Surrogate-model predictions

1. monoclinic NbAs2(10-1)/cubic MgPd(100) stack: ML-r2SCAN+rVV10 work of separation 2.2 J/m²